# Neural-network predictions for possibly hypothetical materials

Ni2MnGeO6 [P1]
functional: ML-r2SCAN+U shifted to the HSE06 gap
direct absorption at 589 nm: 0.0 per μm

Y3Zn2In4 [C2/m]
functional: ML-r²SCAN
rms Fermi velocity: 5.42 ×10⁵ m/s

AgZn2TlS4 [I-42m]
functional: ML-r²SCAN
Debye temperature of the mean phonon frequency: 346 K

SrCu2La2 [C2/m]
functional: ML-r²SCAN
Poisson ratio: 0.323